Estimates for ideal, clean interfaces

ML-predicted r2SCAN+rVV10 predicts that TaSe3(10-1) on top of CuBr(111)A (remark: this method failed a lab check: work of separation) has a work of separation of 0.35 J m-2.
ML-predicted r2SCAN+rVV10 gives I4/mcm Ta2B(001) on P63/mmc Ru(0001) a work of separation of 5.5 J m-2.
ML-predicted r2SCAN+rVV10 predicts that YIr2(100) on top of GeSe(001) (remark: this method failed a lab check: work of separation) has a work of separation of 2.36 J m-2.
ML-predicted r2SCAN+rVV10 predicts that OsAs2(010) on top of ZnSe(110) has a work of separation of 1.22 J m-2.
ML-predicted r2SCAN+rVV10 predicts that the interface between Tl(0001) and wolframite-type MgWO4(−111) (remark: this method failed a lab check: a work of adhesion's change between two substrates) has a work of separation of 0.4 J m-2.
ML-predicted r2SCAN+rVV10 gives HfMo2(100) on top of tetragonal YSi2(001) a work of separation of 4.27 J m-2.
ML-predicted r2SCAN+rVV10 gives Ru5Si3(110) on top of Hf2Ge(211) a work of separation of 4.35 J m-2.
ML-predicted r2SCAN+rVV10 gives rhombohedral InSe(0001) on top of CuCrO2(1-102) a work of separation of 0.41 J m-2.
ML-predicted r2SCAN+rVV10 predicts that the interface between Mo(110) and SiO2(001) (α-cristobalite type) (remark: this method failed a lab check: a work of adhesion's change between two substrates) has a work of separation of 2.4 J m-2.
ML-predicted r2SCAN+rVV10 predicts that Pd7Se4(010) on top of Ta5Ge3(110) has a work of separation of 3.75 J m-2.
ML-predicted r2SCAN+rVV10 gives Zr2InN(0001) on top of NbRu(111) a work of separation of 4.5 J m-2.
ML-predicted r2SCAN+rVV10 gives the interface between Zn(0001) and spinel-type ZnAl2O4(001) (remark: this method failed a lab check: a work of adhesion's change between two substrates) a work of separation of 0.48 J m-2.
ML-predicted r2SCAN+rVV10 predicts that P4/mmm MnPd(101) on Fd-3m PrPt2(110) has a work of separation of 3.42 J m-2.
ML-predicted r2SCAN+rVV10 predicts that ThSe(100) on top of Tc(0001) has a work of separation of 2.65 J m-2.
ML-predicted r2SCAN+rVV10 gives CaH2(100) on top of Ag3PS4(100) a work of separation of 0.96 J m-2.
ML-predicted r2SCAN+rVV10 predicts that HfSi(110) on top of SrO2(001) (remark: this method failed a lab check: work of separation) has a work of separation of 3.25 J m-2.